Values estimated by a neural network for known or invented materials (not calculations).

- VTiRu4Ge2 (R-3m): ML-r²SCAN interband ε2 at 2 eV 29.3